ML-DFT (r2SCAN) predicts that amorphous Fe₀.₄₄Si₀.₁₂B₀.₁₅P₀.₂₉ (remark: a learned potential made the glass) has a formation energy of -0.04 eV/atom.
ML-DFT (r2SCAN) gives amorphous W₀.₄₈Co₀.₂₄Al₀.₀₇Si₀.₂₁ (remark: a learned potential made the glass) a formation energy of 0.06 eV/atom.
ML-r²SCAN+rVV10 predicts that amorphous Ge–Te–S (30 at.% Ge, 30 at.% Te and 40 at.% S) (remark: a learned potential made the glass) has a formation energy of -0.14 eV/atom.
ML-r²SCAN+rVV10 predicts that amorphous Zn83Mg17 oxide (remark: a learned potential made the glass) has a formation energy of -1.73 eV/atom.
ML-r²SCAN+rVV10 gives amorphous Ti₀.₈₈Ge₀.₁₂O₂ (remark: a learned potential made the glass) a formation energy of -3.10 eV/atom.
ML-r²SCAN+rVV10 predicts that amorphous Ta₀.₅₆Si₀.₃₇H₀.₀₇ (ρ = 2.591 g/cm³) (remark: a learned potential made the glass) has a formation energy of -0.01 eV/atom.
ML-r²SCAN+rVV10 gives amorphous Si57K36Ir7 oxide (remark: a learned potential made the glass) a formation energy of -2.72 eV/atom.
ML-r²SCAN+rVV10 gives amorphous Ga₀.₂₇Ta₀.₀₄Se₀.₆₉ (remark: a learned potential made the glass) a formation energy of -0.47 eV/atom.
ML-r²SCAN+rVV10 gives amorphous silicon zirconium lanthanum oxynitride (Zr/(Si+Zr+La) = 0.1, La/(Si+Zr+La) = 0.07, N/(N+O) = 0.18) (remark: a learned potential made the glass) a formation energy of -2.69 eV/atom.
ML-r²SCAN+rVV10 predicts that amorphous Si₀.₇₄Ge₀.₁₈Sn₀.₀₈O₂ (remark: a learned potential made the glass) has a formation energy of -2.63 eV/atom.
ML-r²SCAN+rVV10 gives amorphous Ge27S30Te43 (remark: a learned potential made the glass) a formation energy of -0.08 eV/atom.
ML-r²SCAN+rVV10 predicts that amorphous Hf₀.₅₄Ta₀.₄₁La₀.₀₅O₂.₁₈ (remark: a learned potential made the glass) has a formation energy of -3.45 eV/atom.
ML-r²SCAN+rVV10 gives amorphous Lu₀.₉Al₀.₁O₁.₅ (remark: a learned potential made the glass) a formation energy of -3.65 eV/atom.
ML-r²SCAN+rVV10 predicts that amorphous As71Si19In10 oxide (remark: a learned potential made the glass) has a formation energy of -1.82 eV/atom.
ML-r²SCAN+rVV10 predicts that amorphous Ta₀.₇₃La₀.₁₆Ti₀.₀₈Si₀.₀₃O₂.₂₉ (remark: a learned potential made the glass) has a formation energy of -3.18 eV/atom.
ML-r²SCAN+rVV10 predicts that amorphous Ir66Sr23Ta11 oxide (remark: a learned potential made the glass) has a formation energy of -1.95 eV/atom.
ML-r²SCAN+rVV10 gives amorphous Sn₀.₂₁Ga₀.₂₁Sb₀.₂₃Te₀.₃₅ (remark: a learned potential made the glass) a formation energy of -0.08 eV/atom.
ML-r²SCAN+rVV10 predicts that amorphous Si52Al30Nb18 oxynitride with 48% N (remark: a learned potential made the glass) has a formation energy of -2.05 eV/atom.
ML-r²SCAN+rVV10 gives amorphous Ge₀.₁₃Te₀.₃₁Se₀.₅₆ (remark: a learned potential made the glass) a formation energy of -0.02 eV/atom.
ML-r²SCAN+rVV10 predicts that amorphous Al65La21B14 oxynitride with 21% N (remark: a learned potential made the glass) has a formation energy of -2.83 eV/atom.
ML-r²SCAN+rVV10 predicts that amorphous Sb15Te41S44 (remark: a learned potential made the glass) has a formation energy of 0.01 eV/atom.
ML-r²SCAN+rVV10 predicts that amorphous Fe62La38 oxide (remark: a learned potential made the glass) has a formation energy of -2.80 eV/atom.
ML-r²SCAN+rVV10 gives amorphous Si–C–N (24 at.% Si, 62 at.% C and 14 at.% N, ρ = 3.019 g/cm³) (remark: a learned potential made the glass) a formation energy of 0.19 eV/atom.
ML-r²SCAN+rVV10 gives amorphous In₀.₃₉Ta₀.₃₁Ba₀.₂₆As₀.₀₄ (remark: a learned potential made the glass) a formation energy of -0.06 eV/atom.
ML-r²SCAN+rVV10 predicts that amorphous Ga₀.₃₅Si₀.₀₈Se₀.₃₃S₀.₂₄ (remark: a learned potential made the glass) has a formation energy of -0.59 eV/atom.
ML-r²SCAN+rVV10 gives amorphous bismuth aluminum oxynitride (Al/(Bi+Al) = 0.12, N/(N+O) = 0.17) (remark: a learned potential made the glass) a formation energy of -1.34 eV/atom.
ML-r²SCAN+rVV10 gives amorphous gallium hafnium oxynitride (Hf/(Ga+Hf) = 0.24, N/(N+O) = 0.35) (remark: a learned potential made the glass) a formation energy of -1.87 eV/atom.
ML-r²SCAN+rVV10 gives amorphous Sr₀.₄₇Ti₀.₄₆Ta₀.₀₇O₁.₅₆ (remark: a learned potential made the glass) a formation energy of -3.36 eV/atom.
ML-r²SCAN+rVV10 gives amorphous Nb₀.₃₂La₀.₃₂Al₀.₂₉Hf₀.₀₇O₁.₈₆ (remark: a learned potential made the glass) a formation energy of -3.35 eV/atom.
ML-r²SCAN+rVV10 predicts that amorphous Zr₀.₆₅Si₀.₃₅O₂ (remark: a learned potential made the glass) has a formation energy of -3.39 eV/atom.
ML-r²SCAN+rVV10 gives amorphous Al₀.₁₅C₀.₇₇H₀.₀₈ (ρ = 2.901 g/cm³) (remark: a learned potential made the glass) a formation energy of 0.48 eV/atom.
ML-r²SCAN+rVV10 gives amorphous Si44Ga20As22Te14 (remark: a learned potential made the glass) a formation energy of 0.01 eV/atom.